These calculated values have been blurred a little, so none is exact.

As for the B_Si-Co_i associate in diamond cubic Si (Fd-3m, #227), the E_bind (positive if bound) for B_Si^{-1} + Co_i^{+1} → (B_Si-Co_i)^{0} with approximate HSE06 comes out at 0.1 eV.
In approximate HSE06, the E_bind (positive if bound) for C_O^{+6} + N_O^{-1} → (C_O-N_O)^{+5} associated with the C_O-N_O associate in ordered Hf0.5Zr0.5O2 (Pc, #7, an ordered alloy) (remark: C_O–N_O(+5) may not be converged; the host may rearrange around C_O(+6); C_O(+6) may not be converged; a level of C_O–N_O may be missing) is about 2.7 eV.
For the B_Si-Cl_C associate in 4H-SiC, we find the approximate HSE06 E_bind (positive if bound) for B_Si^{-1} + Cl_C^{+2} → (B_Si-Cl_C)^{+1} to be about 2.84 eV.
Note on the Ca_Al-Va_Al associate in wurtzite AlN (P6_3mc, #186) (remark: Ca_Al–v_Al can rearrange into a lower defect; v_Al can rearrange into a lower defect): E_bind (positive if bound) for Ca_Al^{-1} + Va_Al^{-1} → (Ca_Al-Va_Al)^{-2} with approximate HSE06 is about -0.16 eV.
According to approximate HSE06, the E_bind (positive if bound) for Mg_Cu^{+1} + Mg_Cu^{+1} → (Mg_Cu-Mg_Cu)^{+2} for the Mg_Cu-Mg_Cu associate in cuprite (Cu2O) equals -0.3 eV.
In this work, the E_bind (positive if bound) for E_F = E_v + E_g/2 for the Ca_Hf-Va_O associate in monoclinic HfO2 (P2_1/c, #14) at the approximate HSE06 level is 2.0 eV.
Note on Ga on Zn's site next to a vacancy of In in InGaZnO4 (P2/m, an ordered alloy) (remark: the host may rearrange around Ga_Zn–v_In(+1); Ga_Zn–v_In can rearrange into a lower defect; the host may rearrange around v_In(0)): E_bind (positive if bound) for Ga_Zn^{+1} + Va_In^{0} → (Ga_Zn-Va_In)^{+1} with approximate HSE06 is about 0.12 eV.
